Neural-network predictions.

Ca27Po2S25 in Immm, #71, (112) surface plane / an ML model of the study of adsorption in HSE06 (starting from r²SCAN's structures) / energy of adsorption of CO from the Heyd–Scuseria–Ernzerhof (HSE06) functional: -0.44 eV
Ca4SiN4 in P2_1/c, #14 / ML-r²SCAN / low-frequency dielectric constant: 15.0